Surrogate-model predictions

We ran surrogate r²SCAN+rVV10 on the diamond-type C(111)–Ce(001) interface (remark: this method failed its lab check) and found that its work of separation is 2.12 J/m².
We ran surrogate r²SCAN+rVV10 on rhombohedral Y<sub>2</sub>C(10-14) with a hexagonal MoP(10-10) overlayer and found that its work of separation is 3.1 J/m².
We ran surrogate r²SCAN+rVV10 on rhombohedral Ti<sub>8</sub>C<sub>5</sub>(01-12) with a cubic LuS(100) overlayer and found that its work of separation is 1.66 J/m².
We ran surrogate r²SCAN+rVV10 on Fm-3m CoSi2(110) on Pm-3n V3Si(110) and found that its work of separation is 4.56 J/m².